We used a machine-learned model to estimate what the named method would give for every value below; these are not calculations or measurements. Some random noise has been added.

For reference, the estimated r2SCAN+rVV10 relaxed separation energy per unit area for B-terminated TaB2(0001) (aluminium diboride type) covered first with 1.4e15 Mg atoms per square centimetre and then with Al(111) (remark: this method has passed no lab check, and failed one on pairs that react) is 1.89 J/m2.
The estimated r2SCAN+rVV10 number for the relaxed interfacial work of separation of the Au(001)/HfO2(111) (baddeleyite structure) boundary decorated with B at an areal density of 3.1 nm^-2 (remark: this method failed a lab check: a work of adhesion's change between two substrates) is 1.3 J/m2.
Within estimated r2SCAN+rVV10, the interfacial work of separation (both surfaces relaxed, impurity retained by the one that binds it more strongly) for the Ag(001)-on-Ti-terminated Ti2SC(0001) (211 MAX type) interface carrying S at 1/3 monolayer coverage (remark: this method has passed no lab check, and failed one on pairs that react) comes to about 1.38 J/m2.
With exchange and correlation described by estimated r2SCAN+rVV10, the interfacial work of separation (both surfaces relaxed, impurity retained by the one that binds it more strongly) for ZnO(10-10) (wurtzite type) covered first with Mn at 11.1 atoms per nm² and then with Sn(100) (remark: this method failed a lab check: a work of adhesion's change between two substrates) is 1.13 J/m2.
Estimated relaxed separation work (lower of the values for leaving the impurity on the film or on the substrate) for the Cu(001)-on-CaF2(111) (fluorite type) interface carrying 6.6 atoms of Cr per square nanometre (remark: not checked against measurements) (estimated r2SCAN): 0.9 J/m2.
